Approximate values from a learned model for real and hypothetical materials (not first-principles results).

ML-r2SCAN+rVV10 and r2SCAN gives CdAsP [R3m] a maximum e31,f of a clamped film of 0.193 C/m². ML-DFT (r2SCAN) gives Ag₃La₃(BSe₃)₄ [P6₃mc] a maximum e31,f of a clamped film of 0.168 C/m². ML-DFT (r2SCAN) gives GdB₂O₄F [P3₂] a maximum e31,f of a clamped film of 0.53 C/m². ML-r2SCAN+rVV10 and r2SCAN predicts that MgHg2SnS4 [I-42m] has a maximum e31,f of a clamped film of 0.85 C/m². ML-DFT (r2SCAN) gives Cs5Ag6B11O22 [C2] a maximum e31,f of a clamped film of 0.159 C/m². ML-DFT (r2SCAN) gives CaHf(IO₄)₂ [I4̄m2] a maximum e31,f of a clamped film of 0.71 C/m². ML-DFT (r2SCAN) gives Ca₂TcAs₂P₅ [P2₁] a maximum e31,f of a clamped film of 0.45 C/m². ML-r2SCAN+U and HSE06 predicts that Hf₃NbFe₃Sb₂O₁₈ [I4̄2d] has a maximum e31,f of a clamped film of 0.341 C/m². ML-DFT (r2SCAN) predicts that LuGa₇N₈ [Cm] has a maximum e31,f of a clamped film of 0.74 C/m². ML-DFT (r2SCAN) predicts that GeC [P3m1] has a maximum e31,f of a clamped film of 0.059 C/m². ML-DFT (r2SCAN) predicts that CaZnGe₂O₆ [R3] has a maximum e31,f of a clamped film of 0.73 C/m². ML-DFT (r2SCAN) predicts that Zn₂ScTaO₆ [Pca2₁] has a maximum e31,f of a clamped film of 1.62 C/m². ML-r2SCAN+rVV10 and r2SCAN predicts that Zr2FeNiSb2 [Cc] has a maximum e31,f of a clamped film of 0.73 C/m². ML-DFT (r2SCAN) predicts that Ba₃Ge₆O₉P₄ [P3] has a maximum e31,f of a clamped film of 0.359 C/m². ML-r2SCAN+rVV10 and r2SCAN gives Cd5SeTe4 [R3m] a maximum e31,f of a clamped film of 0.115 C/m². ML-DFT (r2SCAN) gives Ag₃SeF [R3] a maximum e31,f of a clamped film of 0.74 C/m². ML-DFT (r2SCAN) predicts that Mg₂MnS₃ [Cc] has a maximum e31,f of a clamped film of 0.294 C/m². ML-r2SCAN+rVV10 and r2SCAN predicts that In2B2P4Au2S3 [I-42m] has a maximum e31,f of a clamped film of 0.293 C/m². ML-DFT (r2SCAN) predicts that Zn₃CoTaN₄ [Cmm2] has a maximum e31,f of a clamped film of 0.77 C/m². ML-DFT (r2SCAN) predicts that K₂GaAlSn₄ [Cc] has a maximum e31,f of a clamped film of 0.229 C/m². ML-r2SCAN+rVV10 and r2SCAN predicts that RbAg₃Ge₂Se₄O₂ [Cmc2₁] has a maximum e31,f of a clamped film of 0.258 C/m². ML-DFT (r2SCAN) predicts that Ag₃Ga₂AlTe₆ [I4̄] has a maximum e31,f of a clamped film of 0.118 C/m². ML-DFT (r2SCAN) gives Ca₂HgP₂ [Cmc2₁] a maximum e31,f of a clamped film of 0.95 C/m².